{"compound": "SnZnRh2", "space_group": "Fm-3m, #225", "method": "ML-DFT-r2SCAN", "free-carrier plasma energy without interband screening [eV]": 5.08}
{"compound": "Zr3PtC", "space_group": "Cmcm", "method": "ML-DFT-r2SCAN", "free-carrier plasma energy without interband screening [eV]": 2.98}
{"compound": "Ga2Pt3PdAu2", "space_group": "P4/nmm, #129", "method": "ML-DFT-r2SCAN", "free-carrier plasma energy without interband screening [eV]": 4.72}
{"compound": "Sn2Ni7Cu2Co4Hf3", "space_group": "Fm-3m, #225", "method": "ML-DFT-r2SCAN", "free-carrier plasma energy without interband screening [eV]": 2.82}
{"compound": "TiHfSc", "space_group": "Cmcm, #63", "method": "ML-DFT-r2SCAN", "free-carrier plasma energy without interband screening [eV]": 2.73}
{"compound": "Pt3Mg4Mo2", "space_group": "C2/m, #12", "method": "ML-DFT-r2SCAN", "free-carrier plasma energy without interband screening [eV]": 3.31}
{"compound": "RuY4Sb", "space_group": "C2/c, #15", "method": "ML-DFT-r2SCAN", "free-carrier plasma energy without interband screening [eV]": 1.85}
{"compound": "Bi4AuAg3Ba2", "space_group": "P-4m2, #115", "method": "ML-r2SCAN+rVV10", "free-carrier plasma energy without interband screening [eV]": 4.12}